These calculated values have been blurred a little, so none is exact.

For In0.8125Ga0.1875As0.5P0.5/InP on InP(001), the ΔE_c (InP relative to In0.8125Ga0.1875As0.5P0.5) at the approximate HSE06 with spin–orbit coupling level of theory is about 0.15 eV.
Question: For migration of the Mg_In–V_In pair in zinc-blende InP (q=-4) (remark: The guest and the vacancy have formal charges of one sign, so they may repel, and be kept together only by the definition; In r2SCAN a form with the empty site further from the guest, or the host further rearranged, lies up to 0.2 eV below the lowest compact form), what is the highest saddle-point energy for solute jumps in approximate r2SCAN meta-GGA? Answer: 0.30 eV.
For the work of separation for a W(110) coating on Ti-terminated Ti3AlC2(0001), the approximate r²SCAN+rVV10 value is 5.3 J/m2.
If approximate r²SCAN+rVV10 with HSE06 band edges is used for Pnma LaGaO3(110) on Fm-3m Li2O(111), the resulting ΔE_c (LaGaO3 relative to Li2O) is about -3.02 eV.
The value we adopt for the approximate r²SCAN (VASP, unrelaxed) change in n-type Schottky barrier height of P_Si at the a-Ti0.50Si0.50/Si contact (plane 5, site 1, 4 Si neighbours, sample 17) is -0.87 eV.
This section concerns substitutional carbon on the oxygen site adjacent to substitutional magnesium on the gallium site (CO–MgGa) in β-Ga2O3 (C2/m), whose pairing energy (> 0 is attractive) for neutral pair from neutral constituents in approximate HSE06 hybrid DFT is 1.27 eV.
